## CaAl₂GeC₃ (R3̄m)
ML-DFT-r2SCAN results
estimated Eg: 0.95 eV